formula; symmetry; theory; result
film of Pd5B2 on GaAs(100); -; ML-r2SCAN; interfacial energy γ 0.64 J m-2
triclinic NaBaAlS3; P1; ML-r2SCAN; electron effective mass 0.70 m_0